Estimates for ideal, clean interfaces

Formula & Functional & Remark & W_sep [J/m²] \\
\hline
film of NdZn(110) on titanium dioxide (101) [I41/amd] & ML-r2SCAN+rVV10 & this method failed a lab check: work of separation & 1.91 \\
film of TmMg(100) on tetragonal hafnium oxide (001) & ML-r2SCAN+rVV10 & this method failed a lab check: work of separation & 2.72 \\
I4/mcm Fe2B(001) on R-3m Sb2Te3(0001) & ML-r2SCAN+rVV10 & this method failed a lab check: work of separation & 1.73 \\
film of Nb2Se(100) on trimolybdenum silicide (111) & ML-r2SCAN+rVV10 & - & 2.89 \\
palladium(001) on a molybdenum monoboride (112) (α-MoB structure) substrate & ML-r2SCAN+rVV10 & this method has passed no lab check, and failed one on pairs that react & 4.12 \\
Ti(0001) on AlF3(11−20) (rhombohedral trifluoride structure) & ML-r2SCAN+rVV10 & this method failed a lab check: a work of adhesion's change between two substrates & 1.38 \\
film of indium monotelluride (110) on Ag2BaS2(0001) & ML-r2SCAN+rVV10 & this method failed a lab check: work of separation & 0.65 \\
film of magnesium(10-10) on platinum ditelluride (0001) & ML-r2SCAN+rVV10 & - & 0.89 \\
film of Pt3Si(110) on molybdenum phosphide (0001) & ML-r2SCAN+rVV10 & - & 5.08 \\
film of zirconium disilicide (010) on AlGaAs2(001) [zincblende (100)] & ML-r2SCAN+rVV10 & this method failed a lab check: work of separation & 2.27 \\
film of strontium molybdate (112) on zinc monoarsenide (100) & ML-r2SCAN+rVV10 & - & 0.53 \\
Pm-3m PrMg(100) on Pnma GeSe(100) & ML-r2SCAN+rVV10 & this method failed a lab check: work of separation & 2.18 \\
P63mc CdBr2(0001) [4H polytype] on Pm-3m TlCl(110) & ML-r2SCAN+rVV10 & - & 0.25 \\
film of calcium hydride iodide (001) on antimony trisulfide (101) & ML-r2SCAN+rVV10 & - & 0.17 \\
film of Hf2Ge(101) on dimolybdenum nitride (001) & ML-r2SCAN+rVV10 & - & 3.43 \\
film of diniobium carbide (100) on gadolinium niobate (110) & ML-r2SCAN+rVV10 & this method failed a lab check: work of separation & 2.03 \\